Machine-learning estimates, not calculations

{"compound": "MgSiN2 (100)/Y6WO12 (01-12) interface", "method": "estimated r2SCAN+rVV10", "work per unit area to separate the interface into two free surfaces [J m⁻²]": 2.01}
{"compound": "MoP (10-11)/Tl (10-10) interface", "method": "estimated r2SCAN+rVV10", "work per unit area to separate the interface into two free surfaces [J m⁻²]": 1.78}
{"compound": "TiB2 (0001)/Zn2V2O7 (110) interface", "method": "estimated r2SCAN+rVV10", "remark": "this method failed a lab check: work of separation", "work per unit area to separate the interface into two free surfaces [J m⁻²]": 4.29}
{"compound": "Fm-3m SrO(100) on R-3m GeSb2Te4(0001)", "method": "estimated r2SCAN+rVV10", "work per unit area to separate the interface into two free surfaces [J m⁻²]": 0.37}
{"compound": "FeAl3Si2 (001)/OsP2 (101) interface", "method": "estimated r2SCAN+rVV10", "remark": "this method failed a lab check: work of separation", "work per unit area to separate the interface into two free surfaces [J m⁻²]": 3.13}
{"compound": "Pb (100)/TiO2 (100) [P4_2/mnm] interface", "method": "estimated r2SCAN+rVV10", "remark": "this method failed a lab check: work of separation", "work per unit area to separate the interface into two free surfaces [J m⁻²]": 0.42}
{"compound": "hexagonal Co (10-11)/NdRhO3 (001) interface", "method": "estimated r2SCAN+rVV10", "remark": "this method failed a lab check: work of separation", "work per unit area to separate the interface into two free surfaces [J m⁻²]": 2.89}
{"compound": "LaB6 (111)/Ba2PbO4 (001) interface", "method": "estimated r2SCAN+rVV10", "remark": "this method failed a lab check: work of separation", "work per unit area to separate the interface into two free surfaces [J m⁻²]": 1.2}
{"compound": "Mo3B2 (100)/ZrSi2 (021) interface", "method": "estimated r2SCAN+rVV10", "work per unit area to separate the interface into two free surfaces [J m⁻²]": 3.95}
{"compound": "Pnma PtSi(011) on P63/mmc TaS2(0001)", "method": "estimated r2SCAN+rVV10", "work per unit area to separate the interface into two free surfaces [J m⁻²]": 1.4}
{"compound": "BaO2 (001)/InS (100) interface", "method": "estimated r2SCAN+rVV10", "work per unit area to separate the interface into two free surfaces [J m⁻²]": 0.36}
{"compound": "SrGa4 (101)/hexagonal La (0001) interface", "method": "estimated r2SCAN+rVV10", "work per unit area to separate the interface into two free surfaces [J m⁻²]": 2.87}
{"compound": "RbDyO2 (10-14)/SnTe (111) interface", "method": "estimated r2SCAN+rVV10", "work per unit area to separate the interface into two free surfaces [J m⁻²]": 0.53}
{"compound": "LaRh (010)/OsP2 (101) interface", "method": "estimated r2SCAN+rVV10", "remark": "this method failed a lab check: work of separation", "work per unit area to separate the interface into two free surfaces [J m⁻²]": 3}
{"compound": "YCo5 (10-10)/NaInS2 (10-14) interface", "method": "estimated r2SCAN+rVV10", "remark": "this method failed a lab check: work of separation", "work per unit area to separate the interface into two free surfaces [J m⁻²]": 1.7}
{"compound": "SrSn (010)/Mo3Si (110) interface", "method": "estimated r2SCAN+rVV10", "work per unit area to separate the interface into two free surfaces [J m⁻²]": 1.79}
{"compound": "ZnGeAs2 (100)/HgF2 (100) interface", "method": "estimated r2SCAN+rVV10", "work per unit area to separate the interface into two free surfaces [J m⁻²]": 2.01}
{"compound": "ZnGeN2 (010)/tetragonal ZrO2 (100) interface", "method": "estimated r2SCAN+rVV10", "work per unit area to separate the interface into two free surfaces [J m⁻²]": 1.46}
{"compound": "P63/mmc MgMoN2(10-10) on R-3m Al4C3(0001)", "method": "estimated r2SCAN+rVV10", "work per unit area to separate the interface into two free surfaces [J m⁻²]": 1.68}
{"compound": "TiSe2 (0001)/GaAs (100) interface", "method": "estimated r2SCAN+rVV10", "remark": "this method failed a lab check: work of separation", "work per unit area to separate the interface into two free surfaces [J m⁻²]": 0.39}
{"compound": "CoSn (20-21)/Hf (10-10) interface", "method": "estimated r2SCAN+rVV10", "work per unit area to separate the interface into two free surfaces [J m⁻²]": 3.6}
{"compound": "Cu2SnTe3 (010)/HgCdO2 (11-1) interface", "method": "estimated r2SCAN+rVV10", "remark": "this method failed a lab check: work of separation", "work per unit area to separate the interface into two free surfaces [J m⁻²]": 0.51}
{"compound": "Nd (0001)/Sr2NI (10-14) interface", "method": "estimated r2SCAN+rVV10", "remark": "this method failed a lab check: work of separation", "work per unit area to separate the interface into two free surfaces [J m⁻²]": 0.91}
{"compound": "WN (10-10)/PtSn (10-10) interface", "method": "estimated r2SCAN+rVV10", "work per unit area to separate the interface into two free surfaces [J m⁻²]": 1.13}